These calculated values have been blurred a little, so none is exact

alpha-GaN, In_Ga-Mg_Ga complex by approximate HSE06 (remark: a level of In_Ga–Mg_Ga(0) may be missing) => association energy for In_Ga(0) + Mg_Ga(0) → In_Ga–Mg_Ga(0) -0.16 eV
quartz (SiO2) in P3221, nearest-neighbour configuration of B substituting for Si and C occupying one O site by approximate HSE06 => binding energy (positive if they attract) (B_Si(-1) + C_O(-1) → B_Si–C_O(-2)) -0.69 eV
zinc-blende SiGe, nearest-neighbour configuration of the Ge vacancy and a vacancy left by a missing Ge atom, an ordered alloy by approximate HSE06 (remark: v_Ge–v_Ge(-1) can rearrange into a lower defect; v_Ge–v_Ge(-2) can rearrange into a lower defect; a lower state of v_Ge–v_Ge(-2) may be missing) => ε(-1/-2) − E_V 0.77 eV
polar orthorhombic HfO2, La_Hf-Ta_Hf complex by approximate HSE06 => binding energy (Fermi level at mid-gap) 0.55 eV